Predictions of a model fitted to DFT:

[ML-r2SCAN with HSE06 band edges] barium germanate (P212121, no. 19), substitutional F impurity at the O site, growth conditions giving the lowest defect formation energy (remark: further charges may be stable): energy of defect formation with the Fermi level at the gap centre = 0.51 eV
[ML-r2SCAN with HSE06 band edges] Ba3Lu2O5Te (P4/mmm, no. 123), native O interstitial, growth conditions giving the lowest defect formation energy (remark: further charges may be stable): energy of defect formation with the Fermi level at the gap centre = 0.12 eV
[ML-r2SCAN+rVV10 with HSE06 band edges] mercury peroxide (Pa-3, no. 205), O vacancy, growth conditions giving the lowest defect formation energy (remark: further charges may be stable): energy of defect formation with the Fermi level at the gap centre = 0.45 eV
[ML-r2SCAN with HSE06 band edges] Bi3Ga5O12 (bismuth gallium oxide) (Ia-3d, no. 230), substitutional Ge impurity at the Bi site, growth conditions giving the lowest defect formation energy (remark: further charges may be stable): energy of defect formation with the Fermi level at the gap centre = 2.13 eV
[ML-r2SCAN+rVV10 with HSE06 band edges] tin disulfide (P-3m1, no. 164), Sn vacancy, growth conditions giving the lowest defect formation energy (remark: further charges may be stable): energy of defect formation with the Fermi level at the gap centre = 2.29 eV
[ML-r2SCAN with HSE06 band edges] RbCuMgSe2 (Cmme), Se vacancy, in the growth that favours it most (remark: further charges may be stable): energy of defect formation with the Fermi level at the gap centre = 2.63 eV
[an ML model of the study of a defect (r2SCAN+rVV10, against HSE06's band edges)] barium orthosilicate (I4/mmm, no. 139), O vacancy (remark: further charges may be stable): mid-gap defect formation energy in the most favourable chemical-potential limit = -0.38 eV
[ML-r2SCAN with HSE06 band edges] SrP2 (strontium phosphide) (P21/c, no. 14), substitutional N impurity at the P site, growth conditions giving the lowest defect formation energy (remark: further charges may be stable): energy of defect formation with the Fermi level at the gap centre = 1.49 eV
[ML-r2SCAN with HSE06 band edges] aluminum antimonate (I41/amd, no. 141), substitutional Mo impurity at the Sb site, growth conditions giving the lowest defect formation energy (remark: further charges may be stable): energy of defect formation with the Fermi level at the gap centre = -0.11 eV
[ML-r2SCAN with HSE06 band edges] Li6HoTmAs4 (P63/mmc), Mg on Ho's site, in the growth that favours it most (remark: further charges may be stable): energy of defect formation with the Fermi level at the gap centre = 0.44 eV
[ML-r2SCAN+rVV10 with HSE06 band edges] BaAu2SiS4 (C2221), F on S's site, in the growth that favours it most (remark: further charges may be stable): energy of defect formation with the Fermi level at the gap centre = 2.01 eV
[ML-r2SCAN with HSE06 band edges] CdSiAsP (Cc, no. 9), substitutional Al impurity at the Si site, growth conditions giving the lowest defect formation energy (remark: further charges may be stable): energy of defect formation with the Fermi level at the gap centre = 0.11 eV
[ML-r2SCAN with HSE06 band edges] Mg3ZnO4 (magnesium zinc oxide) (P-43m, no. 215), substitutional N impurity at the O site, growth conditions giving the lowest defect formation energy (remark: further charges may be stable): energy of defect formation with the Fermi level at the gap centre = 3.34 eV
[ML-r2SCAN with HSE06 band edges] SrSc2TiS6 (strontium scandium titanium sulfide) (R-3, no. 148), Sc vacancy, growth conditions giving the lowest defect formation energy (remark: further charges may be stable): energy of defect formation with the Fermi level at the gap centre = 1.85 eV
[ML-r2SCAN with HSE06 band edges] KNaLaNbO5 (P4/nmm, no. 129), substitutional Al impurity at the Nb site, growth conditions giving the lowest defect formation energy (remark: further charges may be stable): energy of defect formation with the Fermi level at the gap centre = -0.12 eV
[ML-r2SCAN with HSE06 band edges] GaAlO3 (C2/m), Sb on O's site, in the growth that favours it most (remark: further charges may be stable): energy of defect formation with the Fermi level at the gap centre = 4.61 eV
[ML-r2SCAN with HSE06 band edges] GaAl3N4 (gallium aluminum nitride) (Pmn21, no. 31), substitutional La impurity at the Ga site, growth conditions giving the lowest defect formation energy (remark: further charges may be stable): energy of defect formation with the Fermi level at the gap centre = 3.27 eV
[ML-r2SCAN with HSE06 band edges] Cu2C2SeS3 (C2, no. 5), substitutional Si impurity at the C site, growth conditions giving the lowest defect formation energy (remark: further charges may be stable): energy of defect formation with the Fermi level at the gap centre = 1.89 eV
[ML-r2SCAN+rVV10 with HSE06 band edges] MgCd2ZnTe4 (magnesium cadmium zinc telluride) (I-4, no. 82), substitutional Ti impurity at the Mg site, growth conditions giving the lowest defect formation energy (remark: further charges may be stable): energy of defect formation with the Fermi level at the gap centre = 1.00 eV
[ML-r2SCAN with HSE06 band edges] BaIn2O4 (barium indium oxide) (P21/c, no. 14), substitutional K impurity at the Ba site, growth conditions giving the lowest defect formation energy (remark: further charges may be stable): energy of defect formation with the Fermi level at the gap centre = 1.01 eV
[ML-r2SCAN+rVV10 with HSE06 band edges] lead(II) oxide (P4/nmm, no. 129), substitutional La impurity at the Pb site, growth conditions giving the lowest defect formation energy (remark: further charges may be stable): energy of defect formation with the Fermi level at the gap centre = 1.16 eV
[an ML model of the study of a defect (r2SCAN, against HSE06's band edges)] Cd3ZnTe4 (cadmium zinc telluride) (I-42m, no. 121), Fe interstitial (remark: further charges may be stable): mid-gap defect formation energy in the most favourable chemical-potential limit = 1.87 eV
[ML-r2SCAN with HSE06 band edges] Ag3Cu3P2S8 (P1, no. 1), substitutional F impurity at the S site, growth conditions giving the lowest defect formation energy (remark: further charges may be stable): energy of defect formation with the Fermi level at the gap centre = 1.34 eV
[ML-r2SCAN+rVV10 with HSE06 band edges] BaTeS3 (Pnma, no. 62), substitutional N impurity at the S site, growth conditions giving the lowest defect formation energy (remark: further charges may be stable): energy of defect formation with the Fermi level at the gap centre = 3.50 eV
[an ML model of the study of a defect (r2SCAN, against HSE06's band edges)] BaBiInWO6 (P21/m, no. 11), substitutional I impurity at the O site (remark: further charges may be stable): mid-gap defect formation energy in the most favourable chemical-potential limit = 2.38 eV
[ML-r2SCAN with HSE06 band edges] Ho3In3WO12 (holmium indium tungsten oxide) (Cmm2, no. 35), substitutional Nb impurity at the W site, growth conditions giving the lowest defect formation energy (remark: further charges may be stable): energy of defect formation with the Fermi level at the gap centre = 0.79 eV
[ML-r2SCAN with HSE06 band edges] magnesium hafnate (Pnma, no. 62), native O interstitial, growth conditions giving the lowest defect formation energy (remark: further charges may be stable): energy of defect formation with the Fermi level at the gap centre = 1.70 eV
[ML-r2SCAN with HSE06 band edges] Ag2HfS3 (C2/m), Ag on Hf's site, in the growth that favours it most (remark: further charges may be stable): energy of defect formation with the Fermi level at the gap centre = 0.79 eV
[ML-r2SCAN with HSE06 band edges] Ba2Ti7S16 (R-3), interstitial H, in the growth that favours it most (remark: further charges may be stable): energy of defect formation with the Fermi level at the gap centre = 0.47 eV
[ML-r2SCAN with HSE06 band edges] GeSi3 (P-4m2, no. 115), substitutional N impurity at the Ge site, growth conditions giving the lowest defect formation energy (remark: further charges may be stable): energy of defect formation with the Fermi level at the gap centre = 3.75 eV
[an ML model of the study of a defect (r2SCAN, against HSE06's band edges)] InAl3P4 (indium aluminum phosphide) (P-43m, no. 215), substitutional Si impurity at the P site (remark: further charges may be stable): mid-gap defect formation energy in the most favourable chemical-potential limit = 1.46 eV
[ML-r2SCAN with HSE06 band edges] BiVO4 (I41/a), Sn on Bi's site, in the growth that favours it most (remark: further charges may be stable): energy of defect formation with the Fermi level at the gap centre = 1.05 eV